1. ZrV4S8 [P63/mmc], Va_Zr^{0}, Zr-rich regime: ML-r2SCAN+rVV10 defect formation energy 5.71 eV